Neural-network predictions for materials that may not exist

| Formula | Method | Electron barrier [eV] |
|---|---|---|
| W(110) deposited on polar orthorhombic hafnia-structured ZrO2(100) | ML-r2SCAN+rVV10 with HSE06 band edges | 1.5 |
| Cu(001) deposited on LaGaO3(120) | ML-r2SCAN+rVV10 with HSE06 band edges | 2.3 |
| Mg(0001) deposited on LiCl(001) | ML-r2SCAN+rVV10 with HSE06 band edges | 3.6 |
| W(110) deposited on Sr2TiO4(001) | ML-r2SCAN+rVV10 with HSE06 band edges | -0.2 |
| Mg(0001) deposited on Sn-terminated CaSnO3(010) | ML-r2SCAN+rVV10 with HSE06 band edges | 0.3 |
| Al(111) deposited on Sn-terminated CaSnO3(010) | ML-r2SCAN+rVV10 with HSE06 band edges | 0.6 |
| Rh(001) on NaTaO3(010) (orthorhombic perovskite structure) | ML-r2SCAN+rVV10 with HSE06 band edges | 0.7 |
| CuPd(110) on MgO(110) (rock salt structure) | ML-r2SCAN+rVV10 with HSE06 band edges | 3.5 |
| Ni(001) deposited on Mg2SiO4(100) | ML-r2SCAN+rVV10 with HSE06 band edges | 3.3 |
| Ni(001) deposited on CdF2(111) | ML-r2SCAN+rVV10 with HSE06 band edges | 0.5 |
| RuAl(110) on Sb2O3(100) (valentinite structure) | ML-r2SCAN+rVV10 with HSE06 band edges | 1.2 |
| CuAu(101) on Ti-ended CaTiO3(010) (orthorhombic perovskite structure) | ML-r2SCAN+rVV10 with HSE06 band edges | 0.6 |
| CuZn(110) deposited on La2SiO5(−101) | ML-r2SCAN+rVV10 with HSE06 band edges | 2.8 |
| Zn(0001) deposited on YF3(001) | ML-r2SCAN+rVV10 with HSE06 band edges | 4.2 |
| Ga(010) deposited on K-terminated KMgF3(001) | ML-r2SCAN+rVV10 with HSE06 band edges | 5.6 |
| Re(0001) deposited on NaCl(001) | ML-r2SCAN+rVV10 with HSE06 band edges | 2.9 |
| Ag(001) on BeO(11−20) (wurtzite structure) | ML-r2SCAN+rVV10 with HSE06 band edges | 4.8 |
| Cu(001) deposited on BaF2(110) | ML-r2SCAN+rVV10 with HSE06 band edges | 3.7 |
| Ru(0001) deposited on YF3(001) | ML-r2SCAN+rVV10 with HSE06 band edges | 4.3 |
| Ag(111) deposited on La2SiO5(100) | ML-r2SCAN+rVV10 with HSE06 band edges | 3.1 |
| Cu3Au(111) deposited on Sc2Si2O7(111) | ML-r2SCAN+rVV10 with HSE06 band edges | 2.3 |
| Rh(001) deposited on polar orthorhombic hafnia-structured ZrO2(110) | ML-r2SCAN+rVV10 with HSE06 band edges | 2.6 |
| Bi(0001) deposited on LiCl(001) | ML-r2SCAN+rVV10 with HSE06 band edges | 4.0 |
| Pd(111) deposited on CaZrO3(001) | ML-r2SCAN+rVV10 with HSE06 band edges | 2.5 |